Q: What does ML-r2SCAN+rVV10 with HSE06 band edges give for hexagonal TaB2(0001) on rhombohedral InSe(0001) (remark: this method failed a lab check)?
A: The hole Schottky barrier is 0.6 eV.

Q: What does ML-r2SCAN+rVV10 with HSE06 band edges give for cubic LuMg(110) on cubic Gd2Sn2O7(110) (remark: this method failed a lab check; 4f levels left out)?
A: The hole Schottky barrier is 4.0 eV.

Task: estimate the ML-r2SCAN+rVV10 with HSE06 band edges result for rhombohedral PtCoO2(01-12) on orthorhombic ZnSb(010) (remark: this method failed a lab check).
Answer: hole Schottky barrier 0.1 eV

Task: estimate the ML-r2SCAN+rVV10 with HSE06 band edges result for P21/c MoO2(10-1) on Pnma GdScO3(100) (remark: this method failed a lab check; 4f levels left out).
Answer: hole Schottky barrier 3.2 eV